Surrogate-model predictions

Compound; Space group; Case; Theory; Pair binding energy for a Fermi level at the host's own trapped hole's level [eV]
HfO2; Pca21; Ca substituting for Hf directly beside a single Sn atom replacing Hf; estimated HSE06; 0.33